Rough figures, taken from calculations and perturbed at random.

If you need the complex binding energy (neutral defects, positive if bound) for a defect pair of a substitutional Sn impurity at the Ga site and a substitutional Cu impurity at the Ga site in zinc-blende GaAs, approximate hybrid DFT (HSE06) gives about 1.6 eV.
Property: work per unit area to separate the interface into two free surfaces; system: α-Ti3AlC2(0001) grown on trigonal SiO2(10-10) (remark: this method failed a lab check: work of separation); approximate r²SCAN+rVV10 value: 4.2 J/m².
Using approximate r²SCAN+rVV10 with HSE06 band edges, we find that the φ_Bn for tetragonal CoSn2(110) on top of rhombohedral InSe(0001) (remark: this method failed a lab check: a barrier's change between two metals on one substrate) is 0.17 eV.
The entry for an oxygen divacancy in beta-Ga2O3 (remark: v_O–v_O(+4) has rearranged away from the named sites) records the approximate PBE0 (4+/2+) thermodynamic transition level above the valence band edge as about 3.00 eV.
Checked the approximate r²SCAN (Ansatz, on a learned potential's structure, coarse mesh, cutoff ev: 650) GB segregation energy E_seg per defect for the C-doped Ru (21-30) GB (model 2, interstitial site 1) and got about -1.02 eV.
